Neural-network predictions for possibly hypothetical materials (not simulated directly)

With ML-r2SCAN with HSE06 band edges, we obtain for VGe2 on InAlAs2(001) (remark: this method failed a lab check) a Schottky barrier Φ_n of 0.6 eV.
With ML-r2SCAN with HSE06 band edges, we obtain for silicon (100) covered by Zr₃In, with interfacial Se (remark: this method failed a lab check) a Schottky barrier Φ_n of 0.2 eV.